Predictions of a model fitted to DFT for real and hypothetical materials (not calculations).

Calculations on the Ca2N/Ga2AsSb(001) interface with ML-r2SCAN yield an interfacial energy of -0.70 J/m^2. With ML-r2SCAN, we obtain for the PtGe/CdSe(10-10) interface an interfacial energy of 0.87 J/m^2.